Estimates for ideal, clean interfaces

surrogate r2SCAN+rVV10 run on P4/nmm CuMnAs(001) on F-43m InP(100) (remark: this method failed a lab check: work of separation) finished: work of separation = 2.3 J/m²
surrogate r2SCAN+rVV10 run on osmium(10-10)/RbDyO2(10-11) (remark: this method failed a lab check: work of separation) finished: work of separation = 1.3 J/m²
surrogate r2SCAN+rVV10 run on β-MoTe2(001)/sodium(110) finished: work of separation = 0.8 J/m²
surrogate r2SCAN+rVV10 run on TaRu(101)/tantalum nitride (11-20) (P-6m2) finished: work of separation = 4.1 J/m²
surrogate r2SCAN+rVV10 run on tin telluride (100)/beryllium oxide (11-20) finished: work of separation = 0.3 J/m²
surrogate r2SCAN+rVV10 run on Lu2WO6(100)/cubic boron nitride (110) finished: work of separation = 1 J/m²
surrogate r2SCAN+rVV10 run on LiTl(110)/AgLaOS(001) (remark: this method failed a lab check: work of separation) finished: work of separation = 1.7 J/m²
surrogate r2SCAN+rVV10 run on Fm-3m Al(111) on P63/mmc GaSe(0001) (remark: this method failed a lab check: work of separation) finished: work of separation = 0.3 J/m²